Surrogate-model predictions for known or invented materials

the rhombohedral Sb(0001)/cubic Co₂MnSi(111) interface was studied in ML-r2SCAN+rVV10, where its Φ(film) − Φ(substrate) equals 0.22 eV. AlSe₃Sn (space group P3̄1m) was studied in ML-r2SCAN+rVV10 and r2SCAN, where its mean longitudinal optical phonon energy equals 29.8 meV. TaCo3Ga2 (space group P-3m1) was studied in ML-r²SCAN, where its atomization energy per atom with SOC equals 4.79 eV atom⁻¹. Hf₂LaO₂Zr₃ (space group Cmcm) was studied in ML-r²SCAN, where its energy of cohesion equals 6.41 eV atom⁻¹. Within ML-r²SCAN, ReN (rhenium mononitride) (space group R3̄c) is found to have an average imaginary part of the interband relative permittivity (800–2500 nm) of 24.5. F on the Se site in CaMg₃Se₄ (space group P3̄m1) (Δμ at the growth limit of lowest defect ΔHf) was studied in ML-r2SCAN with HSE06 band edges (remark: further charges may be stable), where its formation energy E_f of the defect with charge +1 for a Fermi level at the top of the valence band equals -1.08 eV. Within ML-r²SCAN, Mo₃Rh (space group Imma) is found to have a plasmonic figure of merit −ε′/ε″ at 633 nm of 0.11. CuAg2Zn (space group P4/mmm) was studied in ML-r²SCAN, where its total density of states (TDOS) at EF equals 0.273 per eV per atom.